These calculated values have been blurred a little, so none is exact

Task: estimate the approximate r2SCAN result for Sn_i in the +4 charge state in MgO [Fm-3m] (rock-salt).
Answer: migration enthalpy (in all three dimensions) 3.09 eV

Q: What does approximate HSE06 give for F at a site normally held by O in the first coordination shell of the Mg_Al substitutional defect in rhombohedral LaAlO3?
A: The location of ε(+1/0) above the valence band edge is 0.18 eV.

Task: estimate the approximate HSE06 result for Sr on the Hf site in polar orthorhombic HfO2 [Pca21].
Answer: transition level below conduction band (0/-2) 4.32 eV

Q: What does approximate HSE06 give for Mg(Sn) diffusing via V(Sn) carrying total charge -6 in SnO2 (rutile) (remark: r2SCAN's barrier changed by -0.51 eV from the smaller supercell to the larger, so it may not be converged in the cell's size; The guest and the vacancy have formal charges of one sign, so they may repel, and be kept together only by the definition; In r2SCAN a form with the empty site further from the guest, or the host further rearranged, lies up to 1.0 eV below the lowest compact form; In r2SCAN, at the lowest form, a mostly filled level lies 0.35 eV above the host's conduction edge, so with that method's gap the defect may not hold this charge there)?
A: The migration barrier (in all three dimensions) is 1.68 eV.